Machine-learning estimates, not calculations

| formula | functional | remark | work of separation [J/m²] |
|---|---|---|---|
| Cmcm TiSi2(001) on Immm K2PtS2(011) | surrogate r2SCAN+rVV10 | this method failed a lab check: work of separation | 0.49 |
| TiN(001) on Ca-ended CaSnO3(010) (orthorhombic perovskite structure) | surrogate r2SCAN+rVV10 | this method failed a lab check: a work of adhesion's change between two substrates | 1.39 |
| Cr(110)/La2SiO5(−101) interface | surrogate r2SCAN+rVV10 | this method failed a lab check: a work of adhesion's change between two substrates | 1.46 |
| CuScS2(11-20)/HfSiO4(100) | surrogate r2SCAN+rVV10 | - | 0.81 |
| Be(10-10)/Sr2NBr(10-14) | surrogate r2SCAN+rVV10 | this method failed a lab check: work of separation | 1.36 |
| AlTaO4(010)/CsPbF3(110) | surrogate r2SCAN+rVV10 | - | 1.09 |
| NiMnSb(100)/TaSi2(0001) | surrogate r2SCAN+rVV10 | - | 3.75 |
| Ru(0001) on Li2O(110) (antifluorite structure) | surrogate r2SCAN+rVV10 | this method failed a lab check: a work of adhesion's change between two substrates | 1.4 |
| Sr(10-11)/TiS3(001) | surrogate r2SCAN+rVV10 | this method failed a lab check: work of separation | 2.12 |
| TiAl(001)/SrNb4O6(001) | surrogate r2SCAN+rVV10 | - | 2.47 |
| NiB(110)/CuAl(001) | surrogate r2SCAN+rVV10 | - | 3.28 |
| P4/mmm FePd(001) on Cmce KO(110) | surrogate r2SCAN+rVV10 | this method failed a lab check: work of separation | 1.24 |
| CaZn2P2(10-11)/KMgF3(100) | surrogate r2SCAN+rVV10 | - | 0.67 |
| Bi2O2Te(112)/Ca3V2O8(100) | surrogate r2SCAN+rVV10 | - | 1.18 |
| Fm-3m Mg2Sn(111) on P63/mmc InSe(0001) | surrogate r2SCAN+rVV10 | - | 0.41 |
| Ta2N(10-10)/Ba2ZnBi2(010) | surrogate r2SCAN+rVV10 | this method failed a lab check: work of separation | 1.82 |